{"compound": "Sr4YGa3Te5S5", "space_group": "P-1", "method": "ML-r2SCAN+rVV10", "remark": "without LO-TO splitting", "highest-frequency Γ mode without LO–TO splitting [cm-1]": 371}
{"compound": "Cu2SnGeS4", "space_group": "Pmn21", "system": "(010) face, from the bulk band edges", "method": "ML-r²SCAN", "ionization potential [eV]": 5.10}
{"compound": "NiAl", "space_group": "Pm-3m", "system": "(110) face", "method": "ML-r²SCAN", "E_vac − E_F [eV]": 4.86}
{"compound": "GaFeO3", "space_group": "C2/m", "system": "Ga on Fe's site, in the growth that favours it most", "method": "ML-r2SCAN with HSE06 band edges", "remark": "further charges may be stable", "midgap formation energy [eV]": 0.29}
{"compound": "K3Li12Sn2GeAs9", "space_group": "P-1", "method": "ML-r2SCAN+rVV10", "m_h* [mₑ]": 0.83}
{"compound": "crystalline Zr3Pt electrode on amorphous SiO2", "method": "ML-r²SCAN", "remark": "a learned potential made the glass; this method failed a lab check", "effective work function [eV]": 3.63}
{"compound": "a-AsSeS (atomic ratio As:Se:S = 8:70:22)", "method": "ML-r2SCAN+D3", "remark": "a learned potential made the glass", "formation energy [eV per atom]": 0.06}
{"compound": "yavapaiite-type BaHf(PO4)2", "system": "niobium at the hafnium position", "method": "ML-r2SCAN with HSE06 band edges", "remark": "further charges may be stable", "acceptor ionization energy (0/−) [eV]": 4.95}
{"compound": "CaNb2O4(100)/t-HfO2(001) junction", "method": "ML-r2SCAN+rVV10 with HSE06 band edges", "VBM of CaNb2O4 relative to HfO2 [eV]": 5.01}
{"compound": "Hg(H2AsO2)2", "space_group": "P41212", "system": "(102) face, from the bulk band edges", "method": "ML-r2SCAN+rVV10", "ionization potential [eV]": 6.56}
{"compound": "K2SnIBrCl2", "space_group": "I4mm", "method": "ML-r2SCAN+rVV10", "enthalpy of formation [eV per atom]": -1.60}
{"compound": "Ba2GaSiN", "space_group": "P21/m", "system": "(100) surface", "method": "ML-r2SCAN+rVV10", "ionization potential [eV]": 1.92}
{"compound": "Sb2S3(101) with a TiN(100) overlayer, coincidence cell 2", "method": "ML-r2SCAN+rVV10", "remark": "this method failed a lab check", "interfacial work of separation [J/m^2]": 0.76}
{"compound": "a-Al–Sr–Hf–O (27.7 at.% Al, 6.4 at.% Sr, 6 at.% Hf and 59.9 at.% O)", "method": "ML-r2SCAN+rVV10", "remark": "a learned potential made the glass", "Young's modulus [GPa]": 119}
{"compound": "Mg3TeSe2", "space_group": "Cmc21", "method": "ML-r²SCAN", "electron effective mass m* [mₑ]": 0.216}
{"compound": "Ag2LaP4O12F", "space_group": "Pca21", "method": "ML-r2SCAN+rVV10", "enthalpy of formation [eV per atom]": -2.39}